The following values are all machine-learning estimates of the named functional's results, rather than calculations or measurements. Some random noise has been added.

In the estimated r²SCAN+rVV10 description of Fe(110) on PtCoO2(11-20) with 7.8 atoms of N per square nanometre where the two meet (remark: this method has passed no lab check, and failed one on pairs that react), the film-substrate work of separation (including relaxation, with the impurity remaining on the surface where it is more stable) is about 2.4 J/m2.
In this work, the separation energy per unit area (after relaxation, impurity kept on the side that minimizes the energy) for the Sn(100)/CaF2(111) interface with B at a dose of 5.2e14 cm^-2 (remark: this method failed a lab check: a work of adhesion's change between two substrates) at the estimated r²SCAN+rVV10 level is 0.4 J/m2.
For the work of separation (relaxed separated slabs minus the joined interface, per unit area, with the impurity on its preferred side) of Hf-terminated SrHfO3(010) covered first with H at a coverage of 0.80 ML and then with Re(0001) (remark: not checked against measurements), estimated DFT (r2SCAN) yields 0.3 J/m2.
The predicted relaxed adhesion energy (work per area to split the interface, minimized over which surface keeps the impurity) for Pd(111) on TiN(110) with H at 9.1 atoms per nm² trapped beneath the film (remark: not checked against measurements), using estimated DFT (r2SCAN), is 2.02 J/m2.
With estimated r²SCAN+rVV10, the interfacial work of separation (both surfaces relaxed, impurity retained by the one that binds it more strongly) for Cu(001) deposited over a sheet density of 1.4e15 C atoms per cm² on ZrC(110) (remark: this method has passed no lab check, and failed one on pairs that react) is 1.93 J/m2.
Evaluating the relaxed separation work for the Au(001)/baddeleyite-type HfO2(-111) junction incorporating Cl at 0.30 monolayer coverage (remark: not checked against measurements) with estimated DFT (r2SCAN) gives about 0.12 J/m2.
Entry for LaScO3(100) coated with Co(0001), with B at an areal density of 9.5 nm^-2 at the boundary (remark: not checked against measurements): estimated DFT (r2SCAN) relaxed separation energy per unit area = 1.46 J/m2.
The estimated DFT (r2SCAN) relaxed interfacial work of separation for a film of Pt3Sn(111) on TiC(001) with 2.1 atoms of Cl per square nanometre at the interface (remark: not checked against measurements) is 0.8 J/m2.
